Estimates for ideal, clean interfaces

GaN(112̄0) (P6₃mc) on top of LaInO₃(110) (Pnma) was studied in surrogate r2SCAN+rVV10, where its W_sep equals 1.78 J m-2.
Within surrogate r2SCAN+rVV10, Pbcn Mo2C(010) on C2/c LiTa3O8(010) (remark: this method failed a lab check: work of separation) is found to have a W_sep of 2.93 J m-2.
P42/ncm AuBr(001) on P63/mmc YSF(10-10) was studied in surrogate r2SCAN+rVV10, where its W_sep equals 0.15 J m-2.
Within surrogate r2SCAN+rVV10, P6/mmm LaGa2(10-12) on P4mm PbTiO3(210) (remark: this method failed a lab check: work of separation) is found to have a W_sep of 2.87 J m-2.